Machine-learning estimates, not calculations

surrogate r²SCAN predicts that Va_O-mediated Se_O diffusion in α-quartz SiO2 (q = 0) has a migration barrier of 4.97 eV. ML-estimated r²SCAN predicts that Va_Ta-mediated Sn_Ta diffusion in WC-type TaN has a migration barrier of 3.6 eV. ML-estimated r²SCAN predicts that Mo hopping between interstitial positions in diamond-cubic C (q = +2) has a migration barrier of 3.13 eV. ML-estimated r²SCAN predicts that Fe hopping between interstitial positions in orthorhombic Si2N2O (q = +1) has a migration barrier of 0.47 eV. ML-estimated r²SCAN gives Va_Sn-mediated Cd_Sn diffusion in rutile SnO2 (q = -6) a migration barrier of 2.22 eV. ML-HSE gives Va_As-mediated P_As diffusion in AlAs (q = -1) a migration barrier of 2.52 eV. ML-predicted HSE gives Al hopping between interstitial positions in rutile TiO2 (q = +1) a migration barrier of 1.16 eV. surrogate HSE gives Cr hopping between interstitial positions in cuprite Cu2O (q = +1) a migration barrier of 0.57 eV. ML-estimated HSE predicts that Cr hopping between interstitial positions in Si (q = +2) has a migration barrier of 0.93 eV. ML-r²SCAN predicts that Ba migration by the vacancy mechanism in CdTe (space group F-43m) (zinc-blende, on Cd's site, paired with a vacancy of Cd, charge -2) has a migration barrier of 1.64 eV. ML-estimated r²SCAN predicts that Ga hopping between interstitial positions in bixbyite In2O3 (q = +1) has a migration barrier of 1.14 eV. surrogate HSE gives Va_Si-mediated In_Si diffusion in 3C-SiC (q = -1) a migration barrier of 5.25 eV. estimated HSE gives Va_O-mediated Te_O diffusion in corundum Al2O3 (q = 0) a migration barrier of 5.03 eV. estimated r²SCAN predicts that Va_Co-mediated S_Co diffusion in hcp Co has a migration barrier of 0.81 eV. estimated r²SCAN predicts that B hopping between interstitial positions in GaSb (q = -1) has a migration barrier of 0.71 eV. ML-HSE gives As hopping between interstitial positions in tetragonal ZrO2 (q = +5) a migration barrier of 2.66 eV. surrogate r²SCAN predicts that Pt migration by the vacancy mechanism in Ag (space group Fm-3m) (fcc, on Ag's site, paired with a vacancy of Ag) has a migration barrier of 0.91 eV. estimated r²SCAN gives Mn hopping between interstitial positions in ordered ferroelectric HfZrO4 (q = +4) a migration barrier of 2.4 eV. estimated r²SCAN gives Va_Ta-mediated S_Ta diffusion in bcc Ta a migration barrier of 1.11 eV. ML-estimated HSE predicts that Ge hopping between interstitial positions in zircon-type HfSiO4 (q = +2) has a migration barrier of 0.76 eV. surrogate r²SCAN predicts that W migration by the interstitial mechanism in GeO2 (space group P42/mnm) (rutile, charge +2) has a migration barrier of 2.06 eV. ML-predicted r²SCAN predicts that Be hopping between interstitial positions in zinc-blende ZnS (q = +2) has a migration barrier of 0.82 eV. ML-predicted r²SCAN gives Va_O-mediated P_O diffusion in bixbyite Y2O3 (q = -1) a migration barrier of 2.81 eV. ML-estimated r²SCAN gives Pd migration by the interstitial mechanism in SnO (space group P4/nmm) (tetragonal, charge 0) a migration barrier of 0.73 eV.